Approximate values from a learned model for known or invented materials (not simulated directly):

When monoclinic K₂PdRh₂O₆ in C2/m is calculated with ML-r²SCAN shifted to the HSE06 gap, the long-wavelength refractive index is 2.44.

When CuSiTeS in Pbcm is calculated with ML-r²SCAN shifted to the HSE06 gap, the Δn (long-wavelength limit) is 0.31.

When BiAlTeO6 in P-31c is calculated with ML-r2SCAN, the stiffness coefficient c13 is 100 GPa.

We ran ML-r²SCAN shifted to the HSE06 gap on orthorhombic Ca₃PbF₂ in Cmcm and found that its c-axis refractive index at 589 nm is 3.90.

When tetragonal V₂Pt₉Ga in P4/mmm is calculated with ML-r2SCAN, the RMS Fermi velocity is 3.13 ×10⁵ m/s.

We ran ML-r2SCAN on Rb2PtF6 in P321 and found that its maximum longitudinal piezoelectric modulus e is 0.05 C/m2.

We ran ML-r2SCAN on rhombohedral SrGaAu₄Sn₂ in R3̄m and found that its lowest plasmon energy is 11.6 eV.

We ran ML-r²SCAN shifted to the HSE06 gap on trigonal Ba₃Ra₂SrW₆O₂₄ in P3̄m1 and found that its c-axis refractive index at 589 nm is 2.05.